Rough figures, taken from calculations and perturbed at random

Formula & Case & Method & Remark & Result \\
\hline
polar orthorhombic HfO2 & one N atom in place of a host O atom with the Y-on-Hf substitution as its nearest neighbour & approximate HSE06 & N_O–Y_Hf(+4) has rearranged away from the named sites; N_O–Y_Hf(+4) may not be converged & ε(+4/+2) measured down from the conduction band edge 5.34 eV \\
β-Si3N4 & O replacing a N atom paired with the N vacancy & approximate HSE06 & O_N–v_N(-2) has rearranged away from the named sites; the host may rearrange around O_N–v_N(-3) & ε(-2/-3) measured down from the conduction band edge 0.64 eV \\